crystal	space group	theory	modulus of elasticity in tension [GPa]
PbBi2Se4	R3m	ML-r2SCAN+rVV10	51